Properties predicted by machine learning (not simulated directly).

## Au8SeS2 (C2/m)
ML-r2SCAN results
interband ε2 at 0.5 eV: 30.9